Formula, Space group, Method, ε″(633 nm)
La31Zr2TiAl3Ni4, Cmc21, ML-r2SCAN, 23.8
intermetallic GaPtAl, #1, ML-r2SCAN, 20.3
intermetallic Sr2Cu3InAl4, #115, ML-r2SCAN, 14.9
Ni4B3, Pnma, ML-r2SCAN, 21.4